Estimated by a model fitted to DFT

## Pmmn Cu3Al(001) on Cmcm YSi(010)
ML-r2SCAN+rVV10 results
work of separation per unit area: 2.68 J m-2